Surrogate-model predictions

Formula, Symmetry, Case, Functional, Remark, Result
zinc-blende GaP, #216, "Br_{i} diffusion, charge state +3", surrogate r²SCAN, -, migration barrier 1.67 eV
HfSiO4, I41/amd, F on O's site next to Ga on Si's site, surrogate HSE, shallow levels aren't counted, (+1/0) CTL above the VBM 0.4 eV
c-Si, -, interstitial F neighboring interstitial Fe, ML-estimated HSE, shallow levels aren't counted, (+1/0) CTL above the VBM 0.33 eV
2H-AlN, -, substitutional Fe impurity at the Al site neighboring a N-site vacancy, surrogate HSE, shallow levels aren't counted, (+2/+1) CTL above the VBM 1.16 eV